# Values estimated by a neural network for materials that may not exist (not calculations)

With ML-r2SCAN, we obtain for AlCr<sub>3</sub> (Fm-3m, cubic) a vibrational contribution to the free energy at 50 K of 42.9 meV per atom. Calculations on SrSmAl3O7 (Cmm2) with ML-r2SCAN yield a vibrational contribution to the free energy at 50 K of 77.6 meV per atom. With ML-r2SCAN, we obtain for Cd<sub>3</sub>MgSe<sub>4</sub> (R3m, rhombohedral) a vibrational contribution to the free energy at 50 K of 24.2 meV per atom. With ML-r2SCAN, we obtain for BiO<sub>4</sub>Sb (I4<sub>1</sub>md, tetragonal) a vibrational contribution to the free energy at 50 K of 61.5 meV per atom. With ML-r2SCAN, we obtain for Be2Si8C9 (P3m1) a vibrational contribution to the free energy at 50 K of 111.8 meV per atom. With ML-r2SCAN, we obtain for Be<sub>3</sub>Cs<sub>4</sub>O<sub>5</sub> (C2/c, monoclinic) a vibrational contribution to the free energy at 50 K of 64.0 meV per atom. Calculations on K<sub>2</sub>O<sub>7</sub>S<sub>2</sub> (P-1, triclinic) with ML-r2SCAN yield a vibrational contribution to the free energy at 50 K of 85.8 meV per atom. With ML-r2SCAN, we obtain for As<sub>4</sub>Fe<sub>4</sub>SeSi<sub>4</sub>Te<sub>3</sub> (I-4, tetragonal) a vibrational contribution to the free energy at 50 K of 38.4 meV per atom. With ML-r2SCAN, we obtain for Cu2TiSc3Se8 (P21) a vibrational contribution to the free energy at 50 K of 28.3 meV per atom. Calculations on As<sub>2</sub>BaSi (I-42d, tetragonal) with ML-r2SCAN yield a vibrational contribution to the free energy at 50 K of 30.8 meV per atom. With ML-r2SCAN, we obtain for Co<sub>3</sub>Te<sub>4</sub>Zn (P-43m, cubic) a vibrational contribution to the free energy at 50 K of 24.4 meV per atom. Calculations on BaGa<sub>2</sub>O<sub>6</sub>Sn (R-3, rhombohedral) with ML-r2SCAN yield a vibrational contribution to the free energy at 50 K of 64.0 meV per atom. With ML-r2SCAN, we obtain for CoMnSn (Pnma, orthorhombic) a vibrational contribution to the free energy at 50 K of 29.9 meV per atom. With ML-r2SCAN, we obtain for Zn5Ge3 (P63/mcm) a vibrational contribution to the free energy at 50 K of 22.2 meV per atom. With ML-r2SCAN+U, we obtain for F<sub>6</sub>Fe<sub>2</sub>Zn (P4<sub>2</sub>/mnm, tetragonal) a vibrational contribution to the free energy at 50 K of 47.8 meV per atom. Calculations on BaNiTb<sub>4</sub>O<sub>8</sub> (barium nickel terbium oxide) (F-43m, cubic) with ML-r2SCAN+U yield a vibrational contribution to the free energy at 50 K of 52.1 meV per atom. Calculations on NiCu7 (Fm-3m) with ML-r2SCAN yield a vibrational contribution to the free energy at 50 K of 33.2 meV per atom. Calculations on RbNdS2 (P21/m) with ML-r2SCAN+rVV10 yield a vibrational contribution to the free energy at 50 K of 27.3 meV per atom. Calculations on O<sub>6</sub>Sr<sub>2</sub>WZr (P-1, triclinic) with ML-r2SCAN+U yield a vibrational contribution to the free energy at 50 K of 56.4 meV per atom. With ML-r2SCAN+rVV10, we obtain for As<sub>2</sub>Cs<sub>2</sub>NaY (Ibam, orthorhombic) a vibrational contribution to the free energy at 50 K of 18.5 meV per atom. Calculations on GdTl4B3Se8 (P1) with ML-r2SCAN+rVV10 yield a vibrational contribution to the free energy at 50 K of 32.8 meV per atom. With ML-r2SCAN, we obtain for GeO<sub>6</sub>Y<sub>3</sub> (R-3, rhombohedral) a vibrational contribution to the free energy at 50 K of 59.6 meV per atom. Calculations on Cs<sub>2</sub>F<sub>6</sub>Hf (P-3m1, trigonal) with ML-r2SCAN yield a vibrational contribution to the free energy at 50 K of 36.7 meV per atom. With ML-r2SCAN, we obtain for GdO<sub>6</sub>RbSi<sub>2</sub> (C2/c, monoclinic) a vibrational contribution to the free energy at 50 K of 80.1 meV per atom. Calculations on Fe(BF4)2 (C2/c) with ML-r2SCAN+U+rVV10 yield a vibrational contribution to the free energy at 50 K of 83.6 meV per atom. With ML-r2SCAN+rVV10, we obtain for Ba<sub>6</sub>NP<sub>3</sub> (R-3, rhombohedral) a vibrational contribution to the free energy at 50 K of 22.1 meV per atom. Calculations on TbHo3Ag4Se2S6 (I41md) with ML-r2SCAN yield a vibrational contribution to the free energy at 50 K of 25.6 meV per atom. With ML-r2SCAN+U, we obtain for Ba3MnSb2O6 (P-3m1) a vibrational contribution to the free energy at 50 K of 41.2 meV per atom. Calculations on GeIrLi<sub>2</sub>S<sub>4</sub> (Pc, monoclinic) with ML-r2SCAN yield a vibrational contribution to the free energy at 50 K of 46.6 meV per atom. With ML-r2SCAN, we obtain for BiLa<sub>3</sub>O<sub>6</sub> (R-3, rhombohedral) a vibrational contribution to the free energy at 50 K of 44.4 meV per atom. With ML-r2SCAN+rVV10, we obtain for KYSiS4 (P21) a vibrational contribution to the free energy at 50 K of 42.4 meV per atom. With ML-r2SCAN, we obtain for Mg<sub>3</sub>N<sub>3</sub>Y (P6<sub>3</sub>/m, hexagonal) a vibrational contribution to the free energy at 50 K of 66.8 meV per atom.